Note: every value here is a machine-learned estimate of the named method's result; none was calculated or measured. Some random noise has been added.

In this work, the relaxed work of adhesion for TiAl (101) on Ti-terminated Ti5Si3 (10-11) with S at 0.33 monolayer coverage trapped beneath the film (remark: not checked against measurements) at the estimated r2SCAN level is 1.38 J/m2.
Using estimated r2SCAN, we find that the relaxed separation work (lower of the values for leaving the impurity on the film or on the substrate) for the NiAl (110)/WSi-terminated W5Si3 (110) stack with 5.2 atoms of S per square nanometre between the layers (remark: not checked against measurements) is about 0.84 J/m2.
Estimated relaxed work of separation (cost per unit area of detaching the film, with the impurity on the more favourable face) for a layer of Ag (111) on a substrate of MoB (110) with 8.9 Ti atoms per square nanometre sandwiched between them (remark: not checked against measurements) (estimated r2SCAN): about 2.26 J/m2.
Estimated r2SCAN relaxed work of adhesion for CuAu (101)/C49-type TiSi2 (010) with 8.8e14 atoms/cm² of H between film and substrate (remark: not checked against measurements): 1.20 J/m2.
The estimated r2SCAN+rVV10 data give the relaxed work of separation (cost per unit area of detaching the film, with the impurity on the more favourable face) for polar orthorhombic hafnia-type HfO2 (110) covered first with C at a coverage of 0.40 ML and then with Cd (0001) (remark: this method failed a lab check: a work of adhesion's change between two substrates) as 1.2 J/m2.
Evaluating the relaxed separation energy per unit area for Au (111) bonded to BaWO4 (001) with 4.2e14 C atoms per square centimetre in between (remark: not checked against measurements) with estimated r2SCAN gives about 0.4 J/m2.
